The (30-1) surface of Sr5NpN5 (C2) (from the bulk band edges) was studied in ML-HSE06 hybrid DFT, where its ionisation energy equals 2.4 eV.
hexagonal Ru15S19 (P63/m) was studied in ML-HSE06 hybrid DFT, where its predicted band-gap energy equals 0.0 eV.